Task: estimate the ML-r2SCAN with HSE06's shift result for a-(Y₂O₃)₀.₅₅(HfO₂)₀.₄₅ (remark: a learned potential made the glass; this method failed a lab check).
Answer: estimated optical band gap E_g from the Tauc plot 5.40 eV

Q: What does ML-r2SCAN with HSE06's shift give for a-Nb₁₁Se₃₉S₅₀ (remark: a learned potential made the glass; this method failed a lab check)?
A: The estimated optical band gap E_g from the Tauc plot is 1.53 eV.